At the ML-r2SCAN shifted to the HSE06 gap level, MgSi₂B₂O₈ (P1̄) shows an ideal solar cell efficiency η (thickness L = 0.5 μm, direct absorption) of 0.0 %. At the ML-r2SCAN+U shifted to the HSE06 gap level, Li₃CrHAs₂O₈ (P1̄) shows an ideal solar cell efficiency η (thickness L = 0.5 μm, direct absorption) of 0.5 %. At the ML-r2SCAN shifted to the HSE06 gap level, CsV₂SbO₈ (Pnma) shows an ideal solar cell efficiency η (thickness L = 0.5 μm, direct absorption) of 0.0 %. According to ML-r2SCAN shifted to the HSE06 gap, Y₄O₃Br₄ (Fmm2) has an ideal solar cell efficiency η (thickness L = 0.5 μm, direct absorption) of 22.1 %. At the ML-r2SCAN shifted to the HSE06 gap level, Ag₂WO₄ (C2/c) shows an ideal solar cell efficiency η (thickness L = 0.5 μm, direct absorption) of 2.1 %. At the ML-r2SCAN+rVV10 shifted to the HSE06 gap level, Rb2Sb2MoSe3S3 (P-1) shows an ideal solar cell efficiency η (thickness L = 0.5 μm, direct absorption) of 26.4 %. At the ML-r2SCAN+U shifted to the HSE06 gap level, Mn4ZnFeMo3O14 (P-1) shows an ideal solar cell efficiency η (thickness L = 0.5 μm, direct absorption) of 22.7 %. According to ML-r2SCAN shifted to the HSE06 gap, Li3Ca2PaS6 (C2/m) has an ideal solar cell efficiency η (thickness L = 0.5 μm, direct absorption) of 1.0 %. According to ML-r2SCAN shifted to the HSE06 gap + SOC, CaGe4Te5 (I4/mmm) has an ideal solar cell efficiency η (thickness L = 0.5 μm, direct absorption) of 13.3 %. At the ML-r2SCAN+rVV10 shifted to the HSE06 gap level, Na₂WO₂Br₄ (C2/m) shows an ideal solar cell efficiency η (thickness L = 0.5 μm, direct absorption) of 5.5 %. According to ML-r2SCAN shifted to the HSE06 gap, Ba₂NdBiO₆ (P2₁/c) has an ideal solar cell efficiency η (thickness L = 0.5 μm, direct absorption) of 0.2 %. At the ML-r2SCAN shifted to the HSE06 gap level, BaCdZn₂F₈ (P1̄) shows an ideal solar cell efficiency η (thickness L = 0.5 μm, direct absorption) of 0.0 %.